A fitted model's guesses for possibly hypothetical materials (not simulated directly)

We ran ML-r2SCAN+U on triclinic TiBeLiF7 (P-1) and found that its ΔHf is -3.50 eV per atom. When the CoSi2(111)–WS2 monolayer interface is calculated with ML-r2SCAN+rVV10, the unrelaxed work of separation W_sep is 0.36 J/m^2.